Predictions of a model fitted to DFT for possibly hypothetical materials (not calculations).

formula & space group & theory & electron density-of-states effective mass [m_0] \\
\hline
C$_4$Li$_{12}$CuN$_2$O$_6$ & C2/m & ML-r²SCAN+rVV10 & 5.3 \\
LiLa(CO$_3$)$_2$ & C2/c & ML-r2SCAN & 15.0 \\
LaAgSeS & P2$_1$ & ML-r2SCAN & 0.50 \\
SrCaSn$_2$O$_6$ & R-3 & ML-r2SCAN & 0.39 \\
Ca$_5$MgCd$_4$O$_{10}$ & C2/m & ML-r²SCAN+rVV10 & 0.33 \\
C$_{20}$H$_{30}$Sb & C2 & ML-r²SCAN+rVV10 & 6.0 \\
Cs$_2$Ca$_4$Ge$_2$O$_9$ & P2$_1$/c & ML-r2SCAN & 0.44 \\
SrMg$_{14}$NiO$_{16}$ & P2 & ML-r²SCAN+U & 18.4 \\
RbCaLaCl6 & C2 & ML-r²SCAN+U+rVV10 & 39 \\
AsH3AlH3 & Cmc21 & ML-r²SCAN+rVV10 & 1.12 \\
C3H5TlOGe2 & P21/c & ML-r²SCAN+rVV10 & 1.30 \\
KNpVCu$_2$Br$_3$F$_8$ & P-1 & ML-r²SCAN+U+rVV10 & 12.7 \\
Ba$_3$(CO$_3$)Cl$_4$ & Pbca & ML-r2SCAN & 2.42 \\
Li$_4$GaF$_7$ & P-1 & ML-r2SCAN & 0.76 \\
Ba3PbP4O14 & P-1 & ML-r2SCAN & 4.8 \\
TlBa$_2$YCo$_2$O$_7$ & P4/mmm & ML-r2SCAN & 1.21 \\
TiGeTe4 & Cmc21 & ML-r²SCAN+rVV10 & 1.17 \\
HgCdTiO4 & Cmcm & ML-r2SCAN & 0.43 \\
Sn$_{3}$Fe$_{6}$Rb$_{2}$KI$_{24}$ & Cm & ML-r²SCAN+U+rVV10 & 5.6 \\
Ra$_2$SnO$_3$ & C2/c & ML-r²SCAN+U & 1.46 \\
H$_9$Si$_3$N & P-1 & ML-r²SCAN+rVV10 & 1.32 \\
RbGeSb$_2$ & C2/c & ML-r²SCAN+rVV10 & 0.90 \\
Rb3LiPdO4 & C2/c & ML-r2SCAN & 16.3 \\
Tl$_2$TiCl$_2$F$_4$ & C2/m & ML-r2SCAN & 15.7 \\